- Bi4As3S (Pm), (110) surface: ML-r²SCAN+rVV10 surface energy 0.40 J/m²
- Hg0.5Cd0.5S/GaAs0.375Sb0.625 on InP(001): ML-HSE06 + spin-orbit coupling (remark: this method failed a lab check) hole barrier from the first layer into the second -1.36 eV
- wolframite indium orthoniobate, N on the O site: ML-r²SCAN with HSE06 band edges (remark: further charges may be stable) transition level above valence band (+1/0) 1.73 eV
- RbCa7W7ReO32 (P2), at 300 K: ML-DFT-r2SCAN isotopically pure lattice thermal conductivity 1.43 W/(m K)
- SrMgNi2F8 (Cmmm): ML-DFT-r2SCAN hole mass 18.3 m_e
- CaHfO3/La0.5Y0.5Al0.25Lu0.75O3 on SrTiO3(001): an ML model of a dielectric-dependent hybrid + spin-orbit coupling (remark: this method failed a lab check) electron barrier from the first layer into the second 0.64 eV
- Mo2Mn3O12 (R-3c), (01-12) surface plane: ML-DFT-r2SCAN surface energy 0.70 J/m²
- CuV4Se8 (F-43m), (100) surface plane: ML-DFT-r2SCAN work function 5.33 eV
- U4PdTe4 (I4/m), (120) surface plane: ML-DFT-r2SCAN surface energy 0.56 J/m²
- RbAg2VSe3S (P-1), (011) surface: ML-DFT-r2SCAN surface energy 0.15 J/m²
- Ge5P12S5 (P21), (001) surface plane: ML-r²SCAN+rVV10 surface energy 0.14 J/m²
- W3Sc on amorphous HfSiO4: ML-DFT-r2SCAN (remark: a learned potential made the glass) unrelaxed work of separation 2.57 J/m²
- amorphous silicon boron oxynitride (B/(Si+B) = 0.38, N/(N+O) = 0.21): ML-DFT-r2SCAN (remark: a learned potential made the glass) static dielectric constant 4.25
- SrZnSi3 (I4mm), (112) surface plane: ML-r²SCAN+rVV10 surface energy 0.78 J/m²
- amorphous Ge31Se13Ta56: ML-r²SCAN+rVV10 (remark: a learned potential made the glass) formation energy -0.21 eV/atom
- amorphous SnZnInOx (Sn:Zn:In = 76:15:9): ML-r²SCAN+rVV10 (remark: a learned potential made the glass) density 6.52 g/cm³
- Ga0.875Al0.125As/GaP0.6875As0.3125 interface, (001) orientation, at the in-plane lattice constant of GaAs: ML-HSE06 + spin-orbit coupling (remark: this method failed a lab check) electron barrier from the first layer into the second 0.10 eV
- PbSeS (Pmmn): ML-r²SCAN+rVV10 estimated band gap 0.00 eV
- AlSnS2 (P3m1), (01-11) surface plane: ML-DFT-r2SCAN work function 4.65 eV
- YSc2CN (Amm2): ML-DFT-r2SCAN resistivity at 300 K 27.9 μΩ cm
- YAg/4H-SiC (000-1) metal-semiconductor junction: ML-DFT-r2SCAN interface energy 1.26 J/m²
- Sb2Te4As4Se3S2 (P21), S vacancy defect: ML-r²SCAN with HSE06 band edges (remark: further charges may be stable) transition level above valence band (0/-1) 0.85 eV
- LaPd4P3 (P4/mmm), (102) surface plane: ML-RPBE adsorption energy of N by RPBE 0.05 eV
- Cu2(SO4)3 (C2/c), S vacancy, in the growth that favours it most: ML-r²SCAN with HSE06 band edges (remark: further charges may be stable) formation energy with Fermi level in mid gap 4.55 eV
- WN (10-10) [P-6m2] grown on NiS (10-11) [R3m]: ML-r²SCAN+rVV10 (remark: this method failed a lab check) work of separation 1.00 J/m²
- PtCoO2 (0001) [R-3m]/AlSb (110) [F-43m]: ML-r²SCAN+rVV10 with HSE06 band edges (remark: this method failed a lab check) electron barrier 0.96 eV
- BaLa4Si10Ru2Pt3 (Amm2): ML-DFT-r2SCAN estimated band gap 0.00 eV
- Be3In5Te9As5 (C2): ML-DFT-r2SCAN electronic permittivity 10.6
- SrYBiSe4 (P2/m), temperature: 300: ML-r²SCAN+rVV10 mean lattice thermal conductivity with one isotope of each element at 300 K by the Boltzmann equation in r2SCAN 2.89 W/(m K)
- InP0.4375As0.5625/Ga0.0625In0.9375P interface, (001) orientation, at the in-plane lattice constant of GaP: ML-HSE06 + spin-orbit coupling (remark: this method failed a lab check) electron barrier from the first layer into the second 0.29 eV
- Ba2MgGe3N6 (P21212): ML-DFT-r2SCAN mean electron effective mass 0.35 electron masses
- InGa(BO3)2 (Pcca): ML-DFT-r2SCAN hole mass 3.4 m_e